Estimated by a model fitted to DFT

surrogate HSE06 run on wurtzite AlN, P-on-Al substitution and Ga on the N sublattice side by side finished: binding energy (positive if they attract) (between neutral defects) = 3.86 eV
ML-r2SCAN run on zinc-blende ZnTe, Hf on Zn moving with a neighbouring V_Zn in charge state 0 finished: migration energy = 1.4 eV
estimated HSE06 run on monoclinic HfO2 (P21/c), Ag on the Hf sublattice immediately neighbouring Al substituting for Hf (remark: shallow levels aren't counted) finished: transition level above valence band (0/-1) = 1.03 eV
surrogate HSE06 run on ZrO2 (P21/c), +1 state of Na atom at an interstitial site, monoclinic finished: migration enthalpy = 2.28 eV
ML-HSE06 run on La2O3, mobile interstitial Cd in the 0 charge state, hexagonal finished: migration energy = 0.7 eV
ML-predicted HSE06 run on zinc-blende GaAs (F-43m), complex of Mg substituting for Ga and one Ga atom in place of a host As atom at nearest-neighbour separation (remark: shallow levels aren't counted) finished: +1/0 level, VBM-referenced = 0.13 eV
surrogate HSE06 run on MgO (Fm-3m), Cu_Mg-La_Mg pair (remark: shallow levels aren't counted) finished: thermodynamic charge transition level (+1/0) from the valence band = 3.21 eV
ML-predicted HSE06 run on β-SiC, nearest-neighbor pair of S at a C site and Cl replacing a C atom finished: reaction energy gain for Cl_C(+2) + S_C(+2) → Cl_C–S_C(+4) = -1.71 eV